Estimated by a model fitted to DFT

surrogate HSE06 predicts that F on C's site next to S on Si's site in 4H-SiC has a binding energy (Fermi level at the valence band's top) of -1.63 eV. ML-predicted HSE06 predicts that the Se_O substitutional defect and Zr on the Al sublattice side by side in α-Al2O3 has a complex binding energy, Se_O(0) + Zr_Al(-1) + e⁻ → Se_O–Zr_Al(-2) of 0.86 eV.